Estimated by a model fitted to DFT

When Ima2 Ba2In2O5(100) on I4/mmm Ca4As2O(101) is calculated with ML-estimated r2SCAN+rVV10, the work of separation per unit area is 2 J m-2.